Provenance: each value below was estimated by a machine-learned model emulating the named method, and none was calculated or measured. Some random noise has been added.

When the Co(0001)/Ga2O3(100) (β-gallia type) interface with a sheet density of 1.3e15 C atoms per cm² (remark: not checked against measurements) is treated with ML-predicted r2SCAN, the work of separation (relaxed, with the impurity staying on whichever surface gives the lower energy) is 0.3 J m-2.
Evaluating the work of separation (relaxed, with the impurity staying on whichever surface gives the lower energy) for In(101) in contact with rock salt-structured LiF(001) across an interface containing Cl at an areal density of 1.8 nm^-2 (remark: not checked against measurements) with ML-predicted r2SCAN gives 0.0 J m-2.
Entry for the Zn(0001)/antifluorite-structured Li2O(110) junction incorporating F at a dose of 5.9e14 cm^-2 (remark: not checked against measurements): ML-predicted r2SCAN relaxed separation work = 1.3 J m-2.
As for an interface holding 6.3e14 S atoms per square centimetre between In(101) and rock salt-structured ZrC(001) (remark: this method has passed no lab check, and failed one on pairs that react), the work of separation after relaxation with ML-predicted r2SCAN+rVV10 comes out at 0.5 J m-2.
Using ML-predicted r2SCAN, we find that the impurity-modified work of separation for the Rh(001)/lithium niobate-structured LiNbO3(11-20) interface with Mg at a coverage of 0.64 ML (remark: not checked against measurements) is about 1.3 J m-2.
For reference, the ML-predicted r2SCAN+rVV10 relaxed adhesion energy (work per area to split the interface, minimized over which surface keeps the impurity) for the interface between Ag(111) and Mo-terminated CuAl2-structured Mo2B(001) containing C at 0.62 monolayer coverage (remark: this method has passed no lab check, and failed one on pairs that react) is 2.15 J m-2.
